| Formula | Functional | Remark | Predicted Tauc-plot optical bandgap [eV] |
|---|---|---|---|
| glassy Al-Ta-W-Ba-O (cation ratio Al:Ta:W:Ba = 36:31:18:15) | ML-r2SCAN with HSE06's shift | a learned potential made the glass; this method failed a lab check | 4.5 |